Calculated results with some random noise added

## monoclinic HfO2 [P21/c], N(O)–Si(Hf)
approximate HSE06 results
remark: some electrons of N_O–Si_Hf(-2) may be the host's own
trap level Et − Ev (-/2-): 5.19 eV